# A fitted model's guesses for known or invented materials (not calculations)

crystal, symmetry, system, functional, remark, result
Zn2VO5H, "P-1, no. 2", "V–Zn antisite pair, charge: 0", ML-r2SCAN, -, ΔE for site exchange of a nearby atom pair 2.97 eV
amorphous Zn36Ge35Sc16W13 oxide, -, -, ML-r2SCAN+rVV10, a learned potential made the glass, formation energy per atom (E_form) -2.10 eV atom⁻¹
Al11O15N, "P1, no. 1", "Si atom occupying an Al lattice site, in the growth regime where the defect forms most readily", ML-r2SCAN with HSE06 band edges, further charges may be stable, midgap formation energy 0.70 eV
rubidium copper hafnium telluride (Rb2Cu2HfTe4), "P42/mcm, no. 132", -, ML-r2SCANh, -, estimated E_gap 2.20 eV
WTcReBeC3, "P-3m1, no. 164", -, ML-r2SCAN, -, B0 343 GPa
SbAsS3, "C2221, no. 20", -, ML-r2SCAN+rVV10, -, hole mass 1.21 m₀
MgTiO3(10−14) (ilmenite type)/Zr(0001) interface, -, -, ML-r2SCAN+rVV10 with HSE06 band edges, -, Schottky barrier Φn 0.73 eV
cubic VIr3(111) on top of orthorhombic SrIn2O4(001), -, -, ML-r2SCAN+rVV10 with HSE06 band edges, this method failed a lab check, Schottky barrier Φn 0.47 eV
Y-Cu-Ga compound YCuGa2, "Cmcm, no. 63", -, ML-r2SCAN, -, B0 94 GPa
Cs6SbTe5O11F7, "P-1, no. 2", -, ML-HSE06, -, estimated E_gap 4.90 eV
BeCN2, Pbcm, -, ML-r2SCAN, -, average electron effective mass 0.72 m₀
Ba6SbP3, "P21/m, no. 11", antisite P on the Ba sublattice, "an ML model of the study of a defect (r2SCAN, against HSE06's band edges)", further charges may be stable, ΔEf of the defect at midgap under optimal growth conditions for its formation 2.16 eV
NiY2B4O10, "I-4, no. 82", at a temperature of 300 K, ML-r2SCAN+U, -, isotopically pure κph 8.6 W/m-K
crystalline W3Al on amorphous HfO2 with 7 O/nm² between them, -, -, ML-r2SCAN, a learned potential made the glass; this method failed a lab check, eWF 4.13 eV
Mo2GaV4Al2Ti6S24, "P-1, no. 2", -, ML-r2SCAN, -, hole mass 5.9 m₀
BaNb2O6, C2/m, Cl on O's site, ML-HSE06, further charges may be stable, (0/+) thermodynamic transition level above the valence band edge 3.89 eV